tin ditelluride (P2_1/m)
functional: ML-r²SCAN+rVV10
remark: probably metallic, and in good metals electrons carry most of the heat
glass limit of κ_lat: 0.299 W/m·K

Ba3Ti2VO9 (P-3m1)
functional: ML-r²SCAN+U
m*_DOS,h: 5.4 m₀

LaRh2ZnSi (P4/nmm)
functional: ML-DFT-r2SCAN
reflectivity (450 nm): 52.8 %

NdCu2Ge2 (I4/mmm)
functional: ML-DFT-r2SCAN
absorption cross section per unit volume of a small sphere in water from 400 to 700 nm: 16.0 μm²/μm³

CaPtS6 (P-1)
functional: ML-r²SCAN + SOC
r²SCAN energy gap with spin-orbit interaction: 1.26 eV

SrLi3 (P63/mmc)
functional: ML-DFT-r2SCAN
absorptive part of the interband relative permittivity at 1.5 eV: 4.08

VMn4Ru (C2)
functional: ML-DFT-r2SCAN
spectral extent of optical hyperbolicity: 0.000 eV

Tm15AsP2S15 (C2/m)
functional: ML-DFT-r2SCAN
absorptive part of the interband relative permittivity at 2 eV: 0.74